Surrogate-model predictions

surrogate r2SCAN run on CaF2 (Fm-3m), migration of interstitial Hf, fluorite-type, charge +2 finished: diffusion barrier = 2.13 eV